Estimates, from a fitted model

For each compound: ML-estimated band gap [eV]; ML-estimated Debye temperature Θ_D [kelvin]
Ba1.064Sr0.7H2.529Cl, 3.29 275
MgZn2Sb0.1As1.9 (No. 164), 0.92 283
RbSmCdSe3, 2.43 174
N2FO3 (No. 61), 4.10 205
Ni3CS3O14, 4.55 500
CsAu0.6Cu0.4 (No. 221), 2.11 107
La2CrBr3, 0.58 179
CsP(SO4)2, 7.39 256
In1.94Cu0.06Se2.8, 1.51 182
Dy1.2Gd0.8O3, 5.26 386
RbCrW2O8, 2.42 319
Ba0.2Lu0.8O2, 4.64 369
BaGa2Ge0.8Sn0.2S6, 3.22 270
Ca1.1Ga1.65Al0.15Si0.1O4, 5.09 400
Fe2BN2F, 2.09 461
Rb2LiVSe4, 1.66 152
Na0.9CuH0.1O, 2.19 298
Sr3Cu2(BrO2)2, 1.47 307
NaTa3(WO6)2, 2.02 418
FeBiSSeO, 0.60 213
N2PbTeO6, 3.55 218
Mg2ZrMnS6, 1.73 345
Gd3DyTeO9, 4.45 420
EuBeGeSe4, 2.07 223